Output of a DFT surrogate for possibly hypothetical materials (not calculations)

Ge(111) covered by Ta₂AlC by ML-r2SCAN => interface energy E_int 0.64 J m⁻²
Ag₉Au₆Se₂₀Br₃Cl₂ (R3m) by ML-HSEsol => ion-clamped dielectric constant 7.33